Machine-learning estimates, not calculations

{"compound": "P63/mmc erbium(10-10)/Ibam Ba2ZnBi2(010) junction", "method": "surrogate r2SCAN+rVV10", "remark": "this method failed a lab check: work of separation", "work of separation [J m-2]": 1.19}
{"compound": "Pnma ZrGe(001) on I4/mcm Ta5Ge3(110)", "method": "surrogate r2SCAN+rVV10", "work of separation [J m-2]": 3.28}